However they are worded, all statements below give machine-learned estimates of the named method's results, not calculations or measurements. Some random noise has been added.

For reference, the ML-r2SCAN relaxed work of adhesion for an overlayer of Al3Sc(111) on YOF(0001) (rhombohedral oxyfluoride structure) with a sheet density of 4.6e14 Cl atoms per cm² at the buried interface (remark: not checked against measurements) is about 0.0 J/m².
The ML-r2SCAN value of the work of separation (relaxed separated slabs minus the joined interface, per unit area, with the impurity on its preferred side) for the Ir(111)/V-ended VB2(0001) (aluminium diboride structure) junction incorporating an amount of S equivalent to 0.67 ML (remark: not checked against measurements) is 1.0 J/m².
Q: What is the ML-HSE06 complex binding energy (sum of the two neutral formation energies minus that of the neutral pair) for a single Pd atom replacing Si next to the W interstitial in 3C-SiC? A: 3.9 eV.
Checked the ML-HSE06 pair binding strength (energy by which the neutral pair lies below its separate neutral constituents) for one N atom in an interstitial position paired with Na on the Ti sublattice at nearest-neighbour distance in SrTiO3 (I4/mcm) and got about 1.4 eV.
Note that the ML-HSE06 neutral complex binding energy for one Sb atom in place of a host Sc atom adjacent to the As_O substitutional defect in Sc2O3 (Ia-3) is 3.9 eV.
The short answer is that the ML-r2SCAN+rVV10 relaxed interfacial work of separation for Cu(001) on valentinite-type Sb2O3(100) with S at 0.81 monolayer coverage trapped beneath the film (remark: this method failed a lab check: a work of adhesion's change between two substrates) is 0.4 J/m2.
